Estimated by a model fitted to DFT

| Formula | Method | Remark | Result |
|---|---|---|---|
| Ti-terminated CaTiO3(010) (orthorhombic perovskite type) with a Ga(010) overlayer | estimated r²SCAN+rVV10 | this method failed a lab check: a work of adhesion's change between two substrates | work of separation (WoS) 0.89 J/m2 |
| rhombohedral PtTe(0001) deposited on L21 Co2FeAl(100) | estimated r²SCAN+rVV10 | - | work of interfacial separation 2.21 J/m2 |
| trigonal SiTe2(0001) deposited on L10 MnPt(110) | estimated r²SCAN+rVV10 | - | work of interfacial separation 1.8 J/m2 |
| cubic TmMg(110) deposited on rhombohedral Sr3P2O8(01-12) | estimated r²SCAN+rVV10 | this method failed a lab check: work of separation | work of interfacial separation 1.29 J/m2 |
| rhombohedral GaF3(0001) deposited on SiO2(101) (P4_12_12) | estimated r²SCAN+rVV10 | - | work of interfacial separation 2.63 J/m2 |
| cubic BaNbO3(100) deposited on A15 Nb3Au(100) | estimated r²SCAN+rVV10 | - | work of interfacial separation 2.64 J/m2 |
| bcc Na(100) deposited on monoclinic Li3TaO4(001) | estimated r²SCAN+rVV10 | this method failed a lab check: work of separation | work of interfacial separation 0.55 J/m2 |
| orthorhombic Hf3AlN(021) deposited on cubic TiN(100) | estimated r²SCAN+rVV10 | - | work of interfacial separation 2.83 J/m2 |